Surrogate-model predictions

## hexagonal SrPd5(0001) deposited on hexagonal PbI2(0001)
surrogate r²SCAN+rVV10 results
remark: this method failed a lab check: work of separation
separation work: 0.8 J m⁻²

## half-Heusler HoAuSn(110) deposited on half-Heusler VFeSb(110)
surrogate r²SCAN+rVV10 results
separation work: 2.5 J m⁻²

## rhombohedral Bi2Te3(0001) deposited on trigonal Nd2O2Se(0001)
surrogate r²SCAN+rVV10 results
separation work: 0.4 J m⁻²

## cubic BaSnO3(100) deposited on fluorite-type HgF2(110)
surrogate r²SCAN+rVV10 results
separation work: 1.5 J m⁻²

## cubic CdTe(100) deposited on cubic BaS(100)
surrogate r²SCAN+rVV10 results
separation work: 0.6 J m⁻²

## orthorhombic AuSn4(001) deposited on cubic GaSb(110)
surrogate r²SCAN+rVV10 results
remark: this method failed a lab check: work of separation
separation work: 0.7 J m⁻²

## rhombohedral RbSmS2(0001) deposited on cubic InP(111)B
surrogate r²SCAN+rVV10 results
separation work: 0.6 J m⁻²

## rhombohedral Y2C(0001) deposited on cubic LaMg2(111)
surrogate r²SCAN+rVV10 results
separation work: 1.9 J m⁻²

## Pb(001)/SnO(001)
surrogate r²SCAN+rVV10 results
remark: this method failed a lab check: a work of adhesion's change between two substrates
ideal work of separation (W_sep): 0.3 J m⁻²

## hexagonal Be(10-11) deposited on A15 Nb3Au(110)
surrogate r²SCAN+rVV10 results
separation work: 4.3 J m⁻²

## orthorhombic KO(110) deposited on cubic Li2Te(110)
surrogate r²SCAN+rVV10 results
separation work: 0.9 J m⁻²

## CoAl(110) on SrO-ended SrTiO3(001) (cubic perovskite structure)
surrogate r²SCAN+rVV10 results
remark: this method failed a lab check: a work of adhesion's change between two substrates
ideal work of separation (W_sep): 0.8 J m⁻²

## P-3m1 Hf2N2S(01-11) on F-43m BeSe(110)
surrogate r²SCAN+rVV10 results
separation work: 0.9 J m⁻²

## I4/mmm In(101) on F-43m InP(100)
surrogate r²SCAN+rVV10 results
remark: this method failed a lab check: work of separation
separation work: 1.2 J m⁻²

## Ta(110)/NiGe(111)
surrogate r²SCAN+rVV10 results
remark: this method has passed no lab check, and failed one on pairs that react
ideal work of separation (W_sep): 4 J m⁻²

## tetragonal InGaAs2(100) [zincblende (110)] deposited on pyrochlore Gd2Sn2O7(110)
surrogate r²SCAN+rVV10 results
separation work: 0.7 J m⁻²

## hexagonal SrPd5(0001) deposited on rhombohedral MgB9N(0001)
surrogate r²SCAN+rVV10 results
remark: this method failed a lab check: work of separation
separation work: 3.9 J m⁻²

## B2 YAg(110) deposited on orthorhombic ZnSiN2(010)
surrogate r²SCAN+rVV10 results
remark: this method failed a lab check: work of separation
separation work: 2.2 J m⁻²

## orthorhombic CaTi2O4(001) deposited on cubic AuZn(100)
surrogate r²SCAN+rVV10 results
separation work: 1.7 J m⁻²

## P41212 Ti5Si4(101) on P6222 NbSi2(10-10)
surrogate r²SCAN+rVV10 results
separation work: 3.5 J m⁻²

## trigonal SiTe2(0001) deposited on cubic MgAg(100)
surrogate r²SCAN+rVV10 results
separation work: 1.6 J m⁻²

## trigonal GeO2(10-10) deposited on trigonal ZrSe2(0001)
surrogate r²SCAN+rVV10 results
separation work: 0.8 J m⁻²

## rhombohedral Sr2NBr(10-14) deposited on tetragonal Cu2HgSiTe4(110)
surrogate r²SCAN+rVV10 results
separation work: 0.8 J m⁻²

## Rh(111)/MoB2(10−14)
surrogate r²SCAN+rVV10 results
remark: this method has passed no lab check, and failed one on pairs that react
ideal work of separation (W_sep): 4.3 J m⁻²